InGaP2 (001) [zincblende (100)]/TiO2 (101) [I4_1/amd] interface by ML-r²SCAN+rVV10 (remark: this method failed a lab check) → work of separation W_sep 0.6 J m-2
ScAl3N4 (010) [wurtzite (11-20)]/Ba2ZrO4 (001) interface by ML-r²SCAN+rVV10 (remark: this method failed a lab check) → work of separation W_sep 1.8 J m-2
YN (100)/polar orthorhombic ZrO2 (110) interface, lattice match 2 by ML-r²SCAN+rVV10 (remark: this method failed a lab check) → work of separation W_sep 1.7 J m-2
In4Sn3O12 (001)/ScBO3 (10-14) interface by ML-r²SCAN+rVV10 (remark: this method failed a lab check) → work of separation W_sep 1.4 J m-2
SnSe (010) [Cmcm]/KAlF4 (001) interface by ML-r²SCAN+rVV10 (remark: this method failed a lab check) → work of separation W_sep 0.2 J m-2
BaAg5 (11-21)/FePt (101) interface by ML-r²SCAN+rVV10 (remark: this method failed a lab check) → work of separation W_sep 2.3 J m-2
TbHg (110)/Tm (0001) interface, lattice match 4 by ML-r²SCAN+rVV10 (remark: this method failed a lab check) → work of separation W_sep 2.3 J m-2
Co2B (110)/Ta2C (0001) interface by ML-r²SCAN+rVV10 (remark: this method failed a lab check) → work of separation W_sep 5.7 J m-2
Sr3Sn2O7 (100)/MnPt (001) interface by ML-r²SCAN+rVV10 (remark: this method failed a lab check) → work of separation W_sep 1.6 J m-2
LaCuOS (001)/MgF2 (100) interface by ML-r²SCAN+rVV10 (remark: this method failed a lab check) → work of separation W_sep 0.4 J m-2
ScGe (111)/MgAl2O4 (110) interface by ML-r²SCAN+rVV10 (remark: this method failed a lab check) → work of separation W_sep 1.4 J m-2
Tc (10-10)/Pd3B (110) interface by ML-r²SCAN+rVV10 (remark: this method failed a lab check) → work of separation W_sep 4.2 J m-2
Xe (111)/cubic GeTe (111) interface by ML-r²SCAN+rVV10 (remark: this method failed a lab check) → work of separation W_sep 0.2 J m-2
Nb2O5 (100)/BaPd (010) interface by ML-r²SCAN+rVV10 (remark: this method failed a lab check) → work of separation W_sep 1.3 J m-2
SrGa4 (112)/t-ZrO2 (001) interface by ML-r²SCAN+rVV10 (remark: this method failed a lab check) → work of separation W_sep 0.8 J m-2
ThS2 (100)/SnF3 (100) interface by ML-r²SCAN+rVV10 (remark: this method failed a lab check) → work of separation W_sep 0.8 J m-2
CaCN2 (11-20)/BaO2H2 (001) interface by ML-r²SCAN+rVV10 (remark: this method failed a lab check) → work of separation W_sep 1.0 J m-2
PbZrO3 (001)/BaTe2 (112) interface by ML-r²SCAN+rVV10 (remark: this method failed a lab check) → work of separation W_sep 0.9 J m-2
RuO2 (110)/LaRu2 (111) interface by ML-r²SCAN+rVV10 (remark: this method failed a lab check) → work of separation W_sep 3.5 J m-2
AlInP2 (001) [zincblende (100)]/SrO (100) interface by ML-r²SCAN+rVV10 (remark: this method failed a lab check) → work of separation W_sep 0.9 J m-2
NbP (101)/Ba4Sb2O (001) interface, lattice match 2 by ML-r²SCAN+rVV10 (remark: this method failed a lab check) → work of separation W_sep 1.2 J m-2
K2Pt (110)/Ca3SiO (001) interface by ML-r²SCAN+rVV10 (remark: this method failed a lab check) → work of separation W_sep 0.9 J m-2
Yb3Si5 (10-10)/Y3TaO7 (010) interface by ML-r²SCAN+rVV10 (remark: this method failed a lab check) → work of separation W_sep 1.5 J m-2
Sr2Sn (101)/TiO2 (100) [P4_2/mnm] interface by ML-r²SCAN+rVV10 (remark: this method failed a lab check) → work of separation W_sep 1.5 J m-2
Pm-3m BaZrO3(110) on I41/a BaWO4(101) by ML-r²SCAN+rVV10 (remark: this method failed a lab check) → work of separation W_sep 0.9 J m-2
W2B (101)/MnF2 (100) interface by ML-r²SCAN+rVV10 (remark: this method failed a lab check) → work of separation W_sep 1.4 J m-2
Ru (10-10)/ZnSnAs2 (100) interface by ML-r²SCAN+rVV10 (remark: this method failed a lab check) → work of separation W_sep 3.0 J m-2
HfMo2 (111)/LaFeO3 (110) interface by ML-r²SCAN+rVV10 (remark: this method failed a lab check) → work of separation W_sep 3.3 J m-2
ThP (100)/BeTe (100) interface, lattice match 2 by ML-r²SCAN+rVV10 (remark: this method failed a lab check) → work of separation W_sep 1.2 J m-2
KCl (110)/Mg2GeO4 (111) interface by ML-r²SCAN+rVV10 (remark: this method failed a lab check) → work of separation W_sep 1.0 J m-2
P4/mcc NbTe4(110) on Cmc21 SrBi2Ta2O9(100) by ML-r²SCAN+rVV10 (remark: this method failed a lab check) → work of separation W_sep 0.5 J m-2
C2/m TaAs2(100) on P63/mmc BN(0001) by ML-r²SCAN+rVV10 (remark: this method failed a lab check) → work of separation W_sep 0.4 J m-2